Learned estimates of DFT results for materials that may not exist.

1. monoclinic Al5Y3S12 (P21/m, no. 11): ML-r2SCAN meta-GGA electronic permittivity by r2SCAN 5.64
2. monoclinic In2Li2Te3S (C2, no. 5): ML-r2SCAN meta-GGA electronic permittivity by r2SCAN 6.13